Surrogate-model predictions

surrogate HSE gives As on O's site next to C on O's site in α-Al2O3 (R-3c) a binding energy of the complex (> 0 is attractive) for (As$_{\mathrm{O}}$–C$_{\mathrm{O}}$) (q = +5) from As$_{\mathrm{O}}$ (q = +2) + C$_{\mathrm{O}}$ (q = +3) of 1.74 eV.
estimated HSE predicts that Ta on Hf's site next to interstitial Ni in monoclinic HfO2 (P21/c) has a binding energy of the complex (> 0 is attractive) for Fermi level at the host's own trapped hole's level of -1.33 eV.
surrogate HSE predicts that a nearest-neighbor B$_{\mathrm{Si}}$–Ge$_{\mathrm{Si}}$ pair in beta-silicon carbide has a binding energy of the complex (> 0 is attractive) for (B$_{\mathrm{Si}}$–Ge$_{\mathrm{Si}}$) (q = 0) from B$_{\mathrm{Si}}$ (q = 0) + Ge$_{\mathrm{Si}}$ (q = 0) of 0 eV.
ML-estimated HSE gives a nearest-neighbor Mn$_{\mathrm{i}}$–Na$_{\mathrm{i}}$ pair in diamond cubic silicon a binding energy of the complex (> 0 is attractive) for (Mn$_{\mathrm{i}}$–Na$_{\mathrm{i}}$) (q = +1) from Mn$_{\mathrm{i}}$ (q = 0) + Na$_{\mathrm{i}}$ (q = +1) of 0.26 eV.
ML-HSE predicts that a nearest-neighbor Se$_{\mathrm{O}}$–Y$_{\mathrm{Si}}$ pair in α-quartz silica has a binding energy of the complex (> 0 is attractive) for (Se$_{\mathrm{O}}$–Y$_{\mathrm{Si}}$) (q = 0) from Se$_{\mathrm{O}}$ (q = 0) + Y$_{\mathrm{Si}}$ (q = 0) of 2.18 eV.
surrogate HSE gives a nearest-neighbor Sr$_{\mathrm{Zr}}$–Li$_{\mathrm{i}}$ pair in m-zirconia a binding energy of the complex (> 0 is attractive) for (Sr$_{\mathrm{Zr}}$–Li$_{\mathrm{i}}$) (q = -1) from Sr$_{\mathrm{Zr}}$ (q = -2) + Li$_{\mathrm{i}}$ (q = +1) of 0.59 eV.
ML-estimated HSE gives a nearest-neighbor F$_{\mathrm{i}}$–F$_{\mathrm{i}}$ pair in carbon (Fd$\bar{3}$m) a binding energy of the complex (> 0 is attractive) for (F$_{\mathrm{i}}$–F$_{\mathrm{i}}$) (q = -1) from F$_{\mathrm{i}}$ (q = -1) + F$_{\mathrm{i}}$ (q = -1) + h⁺ of 0.4 eV.
ML-HSE gives interstitial Cr next to interstitial Li in β-Ga2O3 (C2/m) a binding energy of the complex (> 0 is attractive) for (Cr$_{\mathrm{i}}$–Li$_{\mathrm{i}}$) (q = +2) from Cr$_{\mathrm{i}}$ (q = +1) + Li$_{\mathrm{i}}$ (q = +1) of -0.22 eV.
ML-predicted HSE gives a nearest-neighbor Mg$_{\mathrm{Zn}}$–C$_{\mathrm{i}}$ pair in wurtzite zinc oxide a binding energy of the complex (> 0 is attractive) for Fermi level in the middle of the gap of 0.08 eV.
estimated HSE gives oxygen substituting for nitrogen complexed with the vanadium interstitial in wurtzite gallium nitride a binding energy of the complex (> 0 is attractive) for (O$_{\mathrm{N}}$–vanadium$_{\mathrm{i}}$) (q = +1) from O$_{\mathrm{N}}$ (q = +1) + vanadium$_{\mathrm{i}}$ (q = 0) of 0.29 eV.